# A fitted model's guesses for known or invented materials (not first-principles results)

When the (101̄1) facet of CsScMo₂O₈ in P3̄m1, trigonal is calculated with ML-RPBE, the RPBE ΔE_ads(*H) is 0.86 eV.
We ran an ML model of the study of adsorption in HSE06+D4 (starting from r²SCAN's structures) on the (102) facet of Ca₂MgIr₂ in P4/mbm, tetragonal and found that its ΔE_H* (HSE06+D4) is -1.09 eV.
When the (0001) facet of Mg₂V₃Cd₃Ga₇ in P6₃/mcm, hexagonal is calculated with ML-BEEF-vdW, on RPBE's structures, the BEEF-vdW oxygen adsorption energy E_ads is -0.91 eV.
When the (100) facet of Cr₂MnRh₆ in C2/m, monoclinic is calculated with ML-RPBE, the RPBE ΔE_ads(*H) is -0.49 eV.